Predictions of a model fitted to DFT for known or invented materials (not calculations).

[ML-HSE06] (110) CuV2F12 surface in P-1, #2, from the bulk band edges: E_vac − E_VBM = 10.81 eV